Approximate values from a learned model for possibly hypothetical materials (not simulated directly)

With ML-r2SCAN, we obtain for CaAgF6 (space group P-1, No. 2) a mean electron effective mass of 8.6 electron masses.
Calculations on PbAl2O4 (space group C2221, No. 20) with ML-r2SCAN yield a mean electron effective mass of 0.93 electron masses.
Calculations on Sr5La5Te6Au5Se4S5 (space group P-1, No. 2) with ML-r2SCAN+rVV10 yield a mean electron effective mass of 0.66 electron masses.
With ML-r2SCAN, we obtain for Sr2Al2HfO7 (space group P-421m, No. 113) a mean electron effective mass of 0.47 electron masses.